Machine-learning estimates, not calculations

Al2O3 in C2/m, P migration by the vacancy mechanism, θ-phase, on O's site, paired with a vacancy of O, charge +1; ML-estimated r²SCAN; migration barrier 2.7 eV
polar orthorhombic hafnium dioxide in #29, migration of the Ru interstitial, q = +4; ML-estimated r²SCAN; migration barrier 3.08 eV
rhombohedral yttrium oxide fluoride in #166, Y-vacancy-assisted migration of Y-site Sb, q = -1; ML-HSE06; migration barrier 3.35 eV
zinc-blende aluminium arsenide in #216, migration of the Sn interstitial, q = +2; ML-HSE06; migration barrier 1.41 eV
wurtzite beryllium monoxide in #186, migration of the Ga interstitial, q = +1; surrogate HSE06; migration barrier 0.86 eV
bcc elemental tantalum in #229, Ta-vacancy-assisted migration of Ta-site Te; surrogate r²SCAN; migration barrier 1.11 eV
bulk 2H-tungsten(IV) sulfide in #194, migration of the Si interstitial, q = -2; ML-predicted r²SCAN; migration barrier 1.23 eV
rutile titanium(IV) oxide in #136, migration of the Co interstitial, q = 0; surrogate r²SCAN; migration barrier 0.42 eV
ZnSe in F-43m, Ta migration by the interstitial mechanism, zinc-blende, charge +2; ML-predicted HSE06; migration barrier 1.3 eV
zinc-blende ZnS in #216, migration of the W interstitial, q = +2; ML-predicted HSE06; migration barrier 1.31 eV
β-gallia in #12, migration of the Ag interstitial, q = +2; ML-predicted r²SCAN; migration barrier 0.33 eV
hexagonal lanthanum(III) oxide in #164, O-vacancy-assisted migration of O-site As, q = -1; ML-HSE06; migration barrier 3.07 eV
SiC in P63mc, Cu migration by the interstitial mechanism, 4H, charge -1; ML-estimated r²SCAN; migration barrier 1.4 eV
rock-salt zirconium(III) nitride in #225, Zr-vacancy-assisted migration of Zr-site Zn; ML-estimated r²SCAN; migration barrier 3.42 eV
ordered zinc-blende SiGe in #216, migration of the Fe interstitial, q = +3; estimated HSE06; migration barrier 1.02 eV
rutile germanium oxide in #136, migration of the vanadium interstitial, q = +3; surrogate HSE06; migration barrier 1.12 eV
GaAs in F-43m, Mn migration by the interstitial mechanism, zinc-blende, charge 0; surrogate HSE06; migration barrier 0.42 eV
tetragonal tin(II) oxide in #129, migration of the Mn interstitial, q = 0; ML-predicted HSE06; migration barrier 0.7 eV
ZnTe in F-43m, Mn migration by the interstitial mechanism, zinc-blende, charge +1; ML-estimated r²SCAN; migration barrier 0.62 eV
rutile tin(IV) oxide in #136, O-vacancy-assisted migration of O-site As, q = +1; ML-r²SCAN; migration barrier 2.51 eV
Cu2O in Pn-3m, Sr migration by the interstitial mechanism, cuprite, charge +2; ML-predicted r²SCAN; migration barrier 0.4 eV
TaC in Fm-3m, Ni migration by the vacancy mechanism, rock-salt, on Ta's site, paired with a vacancy of Ta; ML-estimated r²SCAN; migration barrier 4.38 eV
rock-salt magnesium monoxide in #225, Mg-vacancy-assisted migration of Mg-site As, q = +1; ML-predicted HSE06; migration barrier 2.94 eV
C in Fd-3m, Fe migration by the vacancy mechanism, diamond-cubic, on C's site, paired with a vacancy of C, charge 0; ML-HSE06; migration barrier 8.28 eV
Ge in Fd-3m, Sb migration by the vacancy mechanism, diamond-cubic, on Ge's site, paired with a vacancy of Ge, charge -2; ML-predicted r²SCAN; migration barrier 0.92 eV
bixbyite indium sesquioxide in #206, migration of the Ta interstitial, q = +1; ML-HSE06; migration barrier 1.84 eV
hcp cobalt metal in #194, Co-vacancy-assisted migration of Co-site F; surrogate r²SCAN; migration barrier 0.71 eV
fluorite-type calcium difluoride in #225, migration of the Hf interstitial, q = +4; ML-r²SCAN; migration barrier 2.86 eV
zinc-blende cadmium(II) telluride in #216, Cd-vacancy-assisted migration of Cd-site W, q = -1; ML-predicted r²SCAN; migration barrier 1.66 eV
orthorhombic disilicon dinitride oxide in #36, migration of the Te interstitial, q = 0; ML-estimated r²SCAN; migration barrier 0.75 eV
BAs in F-43m, Hf migration by the interstitial mechanism, zinc-blende, charge +2; ML-estimated HSE06; migration barrier 2.42 eV
ordered ferroelectric hafnium zirconate in #7, migration of the Lu interstitial, q = +3; ML-r²SCAN; migration barrier 2.25 eV